Estimated by a model fitted to DFT

film of BaHCl(101) on Ca3Ti2O7(100) | ML-predicted r2SCAN+rVV10 | work of separation 0.5 J/m²
film of YRh2(110) on RuAl(100) | ML-predicted r2SCAN+rVV10 | work of separation 4.4 J/m²
film of Cu2O(110) on CuInSe2(110) | ML-predicted r2SCAN+rVV10 | work of separation 1.28 J/m²
I4/mcm Fe2B(101) on Fm-3m Pb(100) | ML-predicted r2SCAN+rVV10 | work of separation 1.8 J/m²